Estimates, from a fitted model

Columns: ML-estimated CTE [10⁻⁶/K]; ML-estimated Debye temperature θ_D [K]
Sn2Sb6Te3Se8, 17.9, 187
SmCo3N, 10.8, 364
GaMoP₃, 8.2, 458
BaW₀.₁₅Mo₀.₈₅O₃, 9.5, 443
Na₃NbP₂O₉, 18.2, 418
BaCu₂N₂, 13.4, 291
Ce₂CoGe₂, 13.1, 260
Na2PdPt2, 17.7, 243
Na₂CuO₂, 21.2, 408
Ti₁.₇₈Mn₁.₂₂, 12.5, 426
BaTi₀.₃Zr₀.₇O₃, 8.8, 512
Nb2Pt3Se8, 13.6, 186
Eu₃SiTa₃O₁₄, 5.2, 410
Sc₁.₆Lu₀.₄O₃, 8.6, 587
CoTaO4, 5.2, 496
ScAsO₄, 6.1, 584
Na4MgC2O6, 22.3, 470
Sn₂BS, 11.5, 254
Yb1.73Dy0.27Ir2O7 (Fd-3m), 6.5, 364
Dy1.92Y0.08O3, 8.3, 392
In₁.₉₅Al₀.₀₅O₃, 8.6, 424
Y2.94Ca0.06AlO6, 9.2, 536
Zn₀.₂Cu₁.₈, 16.3, 340
Fe₆CuSi₃Ge₄, 13.2, 467